# Learned estimates of DFT results for real and hypothetical materials

crystal  space group  system  functional  result
Th3GeO4  P4/mmm  (001) surface  ML-DFT (LDA)  surface formation energy 1.27 J m⁻²
Ca3Ga2O6  No. 139  (110)-oriented surface  ML-DFT-r2SCAN  surface formation energy 1.04 J m⁻²
BaSc6Te3RuO21  P21/c  at 300 K  ML-DFT-r2SCAN  κ_L (isotopically pure) 4.2 W m-1 K-1
CeCuS3Tl  No. 162  -  ML-r²SCAN and r²SCAN+rVV10  optical permittivity ε_opt 9.2